Surrogate-model predictions:

compound & symmetry & case & theory & result \\
\hline
Fe & Fm$\bar{3}$m, #225 & isolated Ru solute atom & ML-r2SCAN & enthalpy of dissolution of the solute from its elemental form 0.36 eV \\
BeSiO3 & Cc & - & ML-r2SCAN & E$_f$ -2.95 eV/atom \\
La$_2$Hg$_2$C$_2$N & C2/m, #12 & - & ML-r2SCAN & free-carrier plasma frequency 3.72 eV \\
Al2GeOs2CS6O6 & Pm & - & ML-r2SCAN+U & E$_f$ -1.40 eV/atom \\